Surrogate-model predictions

| crystal | space group | case | theory | remark | result |
|---|---|---|---|---|---|
| A-lanthanum oxide | - | Hf–C complex (Hf_{La}–C_{O}) | ML-predicted hybrid DFT (HSE06) | - | binding energy (> 0 is attractive) for (C_{O}-Hf_{La})••••••• from C_{O}•••••• + Hf_{La}• 0.24 eV |
| monoclinic HfO2 | P21/c | Sc on Hf's site next to interstitial vanadium (V, which isn't a vacancy) | surrogate hybrid DFT (HSE06) | shallow levels aren't counted | (2+/+) charge transition level below the CBM 2.95 eV |
| cubic indium oxide | - | H–Ca complex (H_{i}–Ca_{In}) | surrogate hybrid DFT (HSE06) | - | binding energy (> 0 is attractive) for (Ca_{In}-H_{i})• from Ca_{In}× + H_{i}• 0.46 eV |
| monoclinic ZrO2 | P21/c | C on Zr's site next to interstitial Ni | ML-predicted hybrid DFT (HSE06) | - | binding energy (> 0 is attractive) for (C_{Zr}-Ni_{i})••• from C_{Zr}× + Ni_{i}••• 1.9 eV |
| 3C-silicon carbide | - | diffusion of the Hf_{Si}-V_{Si} complex, q=+1 | ML-estimated DFT (r2SCAN) | - | migration barrier 5.57 eV |
| AlN (aluminum nitride) | - | Mn–Zr complex (Mn_{i}–Zr_{Al}) | ML-predicted hybrid DFT (HSE06) | shallow levels aren't counted | (+/0) charge transition level above the VBM 4.22 eV |
| GaAs (gallium arsenide) | - | Cr–vacancy complex (Cr_{i}–V_{Ga}) | surrogate hybrid DFT (HSE06) | - | binding energy (> 0 is attractive) for (V_{Ga}-Cr_{i})× from V_{Ga}′ + Cr_{i}• 1.93 eV |
| corundum alumina | - | Mo diffusing interstitially, q=+1 | ML-estimated DFT (r2SCAN) | - | migration barrier 2.92 eV |